Properties predicted by machine learning for known or invented materials:

ML-r2SCAN+rVV10 run on C11H15NO3 (space group P-1), (100) surface finished: ionization potential = 5.33 eV